The ML-estimated φ of B1 Ir6 La3 Sc2 is close to 2.82 eV.
So the ML-estimated band gap of Cl1 O4 Pr3 is 4.2 eV.
Be2 O4 Se1 is characterized by an ML-estimated elastic stiffness constant C12 of 46.3 GPa.
The ML-estimated Young's modulus E characteristic of Ga3 Hf2 Pt6 Ta3 is 282 GPa.
Key facts about Mo2 O11 Rb2 Te2
• ML-estimated energy gap: 3.15 eV
So the ML-estimated shear wave velocity of CsSmCd₀.₂₅Ba₀.₇₅Te₃ is 1.76 km/s.
RT ML-estimated dielectric constant of monoclinic B3 Ba4 Gd1 O10 (Cm, No. 8): 12.7
The room-temperature ML-estimated mean atomic volume of Ca1 In1 K1 Sb2 is 32.6 Å³.